# Properties predicted by machine learning for materials that may not exist

amorphous TaSiOx (Ta:Si = 52:48) / an ML model of a learned potential / density: 4.59 g cm⁻³
Ca4TiN4 (space group P-1), Li on Ca's site / ML-DD-RSH-CAM (remark: further charges may be stable) / (-1/0) charge transition level above the VBM: 0.80 eV
amorphous Si-Sr-Ta-O-N (cation ratio Si:Sr:Ta = 59:30:11, N/(N+O) = 0.18) / an ML model of a learned potential / density: 3.82 g cm⁻³
monoclinic magnesium germanium nitride (space group No. 8) / ML-r2SCAN / E_form: -0.64 eV atom⁻¹
tetragonal Al2Rh2OsGe5 (112) surface (space group No. 139) / ML-r2SCAN / specific surface energy: 1.23 J/m²
tetragonal Bi4Au4Rb (101) surface (space group No. 137) / ML-r2SCAN+rVV10 / work function φ: 3.73 eV
Tl2SiS3 (space group P-1), Gd on Tl's site / ML-HSE06 (remark: further charges may be stable; 4f levels left out) / (0/+1) charge transition level above the VBM: 2.31 eV
Ba(110)/anatase-structured TiO2(001) / ML-r2SCAN+rVV10 (remark: this method failed a lab check) / work of separation: 1.94 J/m²
CuMgCdInTe4 (space group I-4) / ML-HSE06 / high-frequency dielectric constant ε∞: 7.45
hexagonal Cu2Ti (21-31) surface (space group No. 191) / ML-r2SCAN / work function φ: 4.12 eV
hexagonal Si3N4(11-20)/orthorhombic As2O5(101) interface / ML-r2SCAN+rVV10 (remark: this method failed a lab check) / work of separation: 1.97 J/m²
amorphous Ta65Pb20Ag15 oxide / ML-r2SCAN+rVV10 (remark: a learned potential made the glass) / Young's modulus: 68 GPa
Sc4Ru3Sb (space group Im-3m) / ML-r2SCAN / predicted Eg: 0.00 eV
cubic Co31Fe8Mn32MgLa3 (space group No. 229) / ML-r2SCAN / Drude plasma frequency: 2.68 eV
amorphous Sb–Se–S (14 at.% Sb, 82 at.% Se and 4 at.% S) / ML-r2SCAN (remark: a learned potential made the glass) / static dielectric constant ε0: 12.9
BaPbSiS4 (space group P21/m) / ML-HSE06 / predicted Eg: 3.30 eV
L21 ZnNi2Ge (110) surface / ML-RPBE / OOH adsorption energy (RPBE): 3.64 eV
a-SiO2 with a Ti3Si metal gate / ML-r2SCAN (remark: a learned potential made the glass; this method failed a lab check) / effective work function (EWF): 3.87 eV
Ca2N/CdS(0001) interface / ML-r2SCAN with HSE06 band edges (remark: this method failed a lab check) / electron barrier height: -0.27 eV
Ho2FeBe4 (space group Ibam), (010) surface / ML-r2SCAN / work function φ: 2.95 eV
LuV2AgO6 (space group P-1) / ML-r2SCAN / high-frequency dielectric constant ε∞: 5.68
cubic PbSe(111) deposited on pyrochlore Ca2Nb2O7(110) / ML-r2SCAN+rVV10 with HSE06 band edges / VBO (PbSe − Ca2Nb2O7): 2.22 eV
bilayer CrAgAs2Se6 / ML-r2SCAN+rVV10 (remark: this method failed a lab check) / work of separation: 0.298 J/m²
orthorhombic Bi2SnNp4AcTe3 (space group No. 63) / ML-r2SCAN / electron-phonon resistivity at 300 K: 76 micro-ohm cm